# A fitted model's guesses for known or invented materials

crystal	space group	method	result
Pb5Zr4TiO15	Cm	ML-HSE06	optical dielectric constant 5.21
Ba3Nb5O14N	P4bm	ML-r2SCANh	optical dielectric constant 4.85
CuPdPt2O7	P-1	ML-HSE06	optical dielectric constant 8.5
RbCdSnN3	R-3m	ML-HSE06	optical dielectric constant 5.48
Ba3GaS4I	Pnma	ML-r2SCAN and r2SCAN+rVV10	optical dielectric constant 4.70
Rb4SnTe4	P-42_1c	ML-r2SCAN	ion-clamped dielectric constant (r²SCAN) 4.35
CrV(TaO4)2F2	P-1	ML-r2SCAN+U and HSE06	optical dielectric constant 4.65
BaUGe2O7	P4/mbm	ML-HSE06	optical dielectric constant 3.52
Sr7Tm4Sc2As2O21	C2/m	ML-r2SCAN	optical dielectric constant 3.96
CaP2O6	Cmmm	ML-HSE06, on the structure from r2SCAN	high-frequency dielectric constant (HSE06) 2.49
Mg13Mn17O48	P-1	ML-HSE06	optical dielectric constant 4.88
In10SnS14	Pm	ML-r2SCAN and r2SCAN+rVV10	optical dielectric constant 7.38
Li2ZrS3	C2/m	ML-r2SCAN	ion-clamped dielectric constant (r²SCAN) 6.49
Cs3Mo2Cl9	P6_3/mmc	ML-HSE06	optical dielectric constant 3.01
Ba4Zr3TiS12	P2_1/c	ML-r2SCAN and r2SCAN+rVV10	optical dielectric constant 9.0
LaSI	I4_1/a	ML-HSE06	optical dielectric constant 5.35